{"formula": "Sr2AlTaO6", "sg": "C2/m", "case": "substitutional Co on the Ta site (CoTa)", "xc": "ML-r2SCAN with HSE06 band edges", "remark": "further charges may be stable", "trap level Et − Ev (+/0) [eV]": 0.86}
{"formula": "glassy C2Co82Zr16", "xc": "ML-r2SCAN meta-GGA", "remark": "a learned potential made the glass; the modulus is about 15% above a fully relaxed glass's", "Young's modulus (Y) [GPa]": 139}